LaS3Sb in Pnma
functional: ML-r²SCAN
high-frequency dielectric constant ε∞ (r2SCAN): 9.2

K3Rb3Ac2La4Se12 in P-1
functional: ML-r²SCAN
high-frequency dielectric constant ε∞ (r2SCAN): 4.70

sodium hexafluoroiridate(IV) in P42/mnm
functional: ML-r²SCAN
high-frequency dielectric constant ε∞ (r2SCAN): 2.28

potassium peroxide in P-62m
functional: ML-r²SCAN
optical dielectric constant: 2.37

lithium magnesium indium oxide LiMgInO3 in Imm2
functional: ML-r²SCAN
high-frequency dielectric constant ε∞ (r2SCAN): 3.63

CsGe3P3 in P-31m
functional: ML-r²SCAN
optical dielectric constant: 7.93

Zr2Ru3FeSi2 in R3m
functional: ML-r²SCAN
high-frequency dielectric constant ε∞ (r2SCAN): 28.2

BaThCu3S4 in R3m
functional: ML-r2SCANh
optical dielectric constant: 6.96

scandium tungsten oxide Sc6WO12 in R-3
functional: ML-HSE06
optical dielectric constant: 4.39

Mg3SnGe2As3P3 in P-1
functional: ML-r²SCAN
optical dielectric constant: 9.2

TiGeW4O14 in P21/c
functional: ML-HSE06
optical dielectric constant: 6.28

AgSi2BO6 in C2/c
functional: ML-HSE06, on the structure from r2SCAN
optical dielectric constant: 2.77

BaAcHoZrO6 in C2/m
functional: ML-LDA
optical dielectric constant: 4.45

sodium calcium uranium sulfide Na3Ca2US6 in C2/m
functional: ML-r2SCAN and PBEsol+U
optical dielectric constant: 5.02

Hf2Cd2H26C19I7N7 in C2/m
functional: ML-r2SCAN and r2SCAN+rVV10
optical dielectric constant: 3.40

lanthanum technetium oxide La2Tc2O7 in Fd-3m
functional: ML-HSE06
optical dielectric constant: 5.45